Estimated by a model fitted to DFT

Task: estimate the surrogate HSE06 result for a substitutional Ga impurity at the Si site adjacent to vanadium in an interstitial position in α-quartz silica.
Answer: association energy (positive = bound) for (Ga$_\text{Si}$–vanadium$_\text{i}$)$^{2+}$ formed from Ga$_\text{Si}^{0}$ + vanadium$_\text{i}^{2+}$ 1.58 eV